# Estimates from a network trained on simulations for real and hypothetical materials

1. NBi4 (space group P4/mcc, #124): ML-r2SCAN+rVV10 (remark: probably metallic, and in good metals electrons carry most of the heat) minimum lattice thermal conductivity 0.287 W/(m·K)
2. Hf3Si2 (space group P4/mbm, #127): ML-r²SCAN (remark: probably metallic, and in good metals electrons carry most of the heat) minimum lattice thermal conductivity 0.92 W/(m·K)
3. stannite SnBeCu2S4: ML-r²SCAN minimum lattice thermal conductivity 0.92 W/(m·K)
4. Zn9Cu2Sr3 (space group Immm, #71): ML-r²SCAN (remark: probably metallic, and in good metals electrons carry most of the heat) minimum lattice thermal conductivity 0.602 W/(m·K)
5. Zr4GeSi3 (space group Pm, #6): ML-r²SCAN (remark: probably metallic, and in good metals electrons carry most of the heat) minimum lattice thermal conductivity 1.18 W/(m·K)
6. Sn2Al4Y3 (space group C2/m, #12): ML-r²SCAN (remark: probably metallic, and in good metals electrons carry most of the heat) minimum lattice thermal conductivity 0.767 W/(m·K)
7. IrLiK2H6 (space group P-3m1, #164): ML-r²SCAN minimum lattice thermal conductivity 0.669 W/(m·K)
8. Ir5Cu (space group Cm, #8): ML-r²SCAN (remark: probably metallic, and in good metals electrons carry most of the heat) minimum lattice thermal conductivity 1.00 W/(m·K)
9. SnBi2SrO6 (space group R-3, #148): ML-r²SCAN minimum lattice thermal conductivity 0.684 W/(m·K)
10. Sc4Ta9In2Te24Pd (space group R-3m, #166): ML-r²SCAN (remark: probably metallic, and in good metals electrons carry most of the heat) minimum lattice thermal conductivity 0.361 W/(m·K)
11. Cu4GeC2Au (space group P-6m2, #187): ML-r²SCAN (remark: probably metallic, and in good metals electrons carry most of the heat) minimum lattice thermal conductivity 1.00 W/(m·K)
12. Pt3Y8SeS4 (space group R-3m, #166): ML-r2SCAN+rVV10 (remark: probably metallic, and in good metals electrons carry most of the heat) minimum lattice thermal conductivity 0.646 W/(m·K)
13. Li3CrS5 (space group P63/mcm): ML-r²SCAN (remark: probably metallic, and in good metals electrons carry most of the heat) minimum lattice thermal conductivity 0.95 W/(m·K)
14. SrGaBF6 (space group P1, #1): ML-r2SCAN+rVV10 minimum lattice thermal conductivity 0.587 W/(m·K)
15. Ti6Te2S (space group P-62m): ML-r²SCAN (remark: probably metallic, and in good metals electrons carry most of the heat) minimum lattice thermal conductivity 1.00 W/(m·K)
16. Y2Se2O (space group Immm, #71): ML-r2SCAN+rVV10 minimum lattice thermal conductivity 0.677 W/(m·K)